1. Ag2 Cr1 Rb2 Te4 in Imm2, #44: ML-r²SCAN+rVV10 crystal density 5.44 g/cm³
2. Mg8 Y1 Zr2 in C2/m, #12: ML-r2SCAN crystal density 3.04 g/cm³